To the reader: each result here is what a machine-learned model estimates the named functional would give, not a calculation or measurement. Some random noise has been added.

Density functional theory with ML-estimated HSE06 hybrid DFT puts the association energy (> 0 is attractive) for neutral pair from neutral constituents for an Au–Sn defect pair (Au_i–Sn_Cd) in cadmium telluride at 0.7 eV.
The ML-estimated r2SCAN meta-GGA prediction for the work of separation (relaxed separated slabs minus the joined interface, per unit area, with the impurity on its preferred side) of an interface holding hydrogen at a dose of 1.1e15 cm^-2 between Al(001) and rock salt-structured MgO(001) (remark: not checked against measurements) is about 0.24 J/m².
Method: ML-estimated HSE06 hybrid DFT; property: binding energy Eb for neutral pair from neutral constituents (positive means attraction); structure: W on Si's site next to interstitial Li in zinc-blende SiGe (F-43m, an ordered alloy); value: 1.3 eV.
For Al on Si's site next to Sc on Ge's site in zinc-blende SiGe (F-43m, an ordered alloy), ML-estimated HSE06 hybrid DFT gives the E$_{b}$ (energy released on pairing) for neutral defects as about 0.64 eV.
The short answer is that the ML-estimated r2SCAN meta-GGA segregation energy for aluminum at an interstitial site at the interface of YAs (rock salt) on SiGe(100) (remark: an idealized interface) is -1.63 eV.
ML-estimated HSE06 hybrid DFT | Pd on W's site next to Pd on W's site in 2H-WS2 (P63/mmc) | binding energy E_b for neutral pair from neutral constituents (isolated defects minus complex) | 1.5 eV
Going by ML-estimated r2SCAN meta-GGA, the interface segregation energy for LaC<sub>2</sub> on Si(100) with the Mn_i defect at the interface (remark: an idealized interface) should be -1.6 eV.
Density functional theory with ML-estimated HSE06 hybrid DFT puts the trap binding energy (last interstitial only, all species neutral, positive if trapped) for the S_i defect trapped by a dopant-vacancy complex of composition N2V in α-Ge at 4.11 eV.
Modelling the Ru_i defect at the interface between WSi<sub>2</sub> and SiGe(100) (remark: an idealized interface) with ML-estimated r2SCAN meta-GGA, one finds that the segregation energy (negative when the best interface site is more stable than a site inside the semiconductor) is -2.4 eV.
What does ML-estimated HSE06 hybrid DFT give for the incremental binding energy (separate cluster and interstitial minus the combined complex, all neutral) of a single SiV defect in germanium (Ge) after capturing interstitial oxygen? about 2.60 eV.
Here the full dissociation energy (cost of separating the cluster into a vacancy and individual dopants, all neutral) for the vacancy-centred SbC2V cluster in diamond-cubic Ge (Fd-3m) is given by ML-estimated HSE06 hybrid DFT as 1.9 eV.
For the relaxed work of separation (impurity left on the energetically preferred surface) for an overlayer of Cu(111) on Sr-terminated cubic perovskite-structured SrMoO<sub>3</sub>(001) with an amount of boron equivalent to 0.67 ML at the buried interface (remark: this method has passed no lab check, and failed one on pairs that react), the ML-estimated r2SCAN+rVV10 value is about 1.9 J/m².
At the ML-estimated r2SCAN+rVV10 level, the relaxed separation work (lower of the values for leaving the impurity on the film or on the substrate) for Sn(100) in contact with rhenium diboride-structured ReB<sub>2</sub>(11-20) across an interface containing nitrogen impurities at 8.9e14 cm⁻² (remark: this method has passed no lab check, and failed one on pairs that react) is 1.5 J/m².
We consider the In_Si substitutional defect placed at the NbGe<sub>2</sub> (CrSi2 type)-on-Si(100) interface (remark: an idealized interface), for which the ML-estimated r2SCAN meta-GGA segregation energy (best interface site versus semiconductor bulk, negative values favour pile-up) is -1.3 eV.
